ML-DFT-r2SCAN gives Ag3GaSn2 (space group Cmcm) a formation energy per atom including spin-orbit coupling of 0.08 eV atom⁻¹. ML-r2SCAN+rVV10 with HSE06 band edges predicts that hexagonal YGa2(10-11) deposited on cubic Na2O(111) (remark: this method failed a lab check) has a p-type Schottky barrier height of 1.95 eV. ML-DFT-r2SCAN predicts that H8O12PTl4V3 (space group Pna21) has a Young's modulus of 23.3 GPa. ML-r2SCAN+rVV10 predicts that F2IIn3 (space group R3) has a total magnetic moment per atom of 0.000 μB per atom.